Estimates, from a fitted model

# ML-estimated band gap E_g [eV]; ML-estimated static dielectric constant
Pm₄TiGeO₁₀ | 3.8, 20.8
LiY(W₂O₅)₂ | 1.1, 15.9
LaNiRhSe4 | 0.46, 20.3
Cs₀.₈Tl₀.₂HMoO₄ | 3.6, 9.3
SrH₈Re₂O₄ | 3.8, 8.2
Rb3PrTeO5 | 3.6, 10.9
Co2.77Ni0.23O4 | 1.4, 11.4
Ba3PS7 | 2.9, 10.4
Ga₀.₄In₀.₆P | 1.8, 12.1
TmNdO₃ | 5.4, 22.8
MnPbSe₃ | 0.73, 32.6
Cu₂Hg₀.₉₄Zn₀.₀₆GeS₄ | 1.4, 13.2
Ca₀.₂O₂Sr₀.₈ (I4/mmm) | 4.5, 12.2
Sb₀.₈₅Bi₀.₁₅F₃ | 4.6, 13.8
Cu2GeSe2.8S0.2 | 1.0, 14.7
NaSmZnWO6 | 3.6, 21.7
ZnSi₀.₂Ag₂Pd₀.₈S₄ | 1.7, 10.5
Al₀.₂In₂B₀.₈N₃ | 2.0, 13.0
KCs2YI6 (P21/c) | 3.8, 6.7
KSr₀.₉₂Pb₀.₀₈CO₃F | 5.6, 14.0
Sc5BrO10 (P21/c) | 4.1, 16.3
Zr₀.₈₅Nb₀.₁₅S₂ (P3̄m1) | 1.1, 39.1
BI | 3.6, 6.1
KCu₃SbSe₅O₁₇ | 2.8, 9.5
Cu₂CdSn₀.₆Ge₀.₄Se₄ | 1.0, 12.7
Na₂In₂SnS₀.₁₂Se₅.₈₈ | 2.2, 9.7
Gd₂MnVO₆ (Pnma) | 1.1, 22.9
Rb₃LaGe₂S₇ | 3.1, 9.6
SrS₂ClOF₁₃ | 5.7, 3.90
Rb₂SnBr₄.₃₈I₁.₆₂ | 2.0, 8.1
YbTaTe₂O₈ | 3.4, 26.9
Ho0.98Gd0.02MnO3 | 1.3, 17.3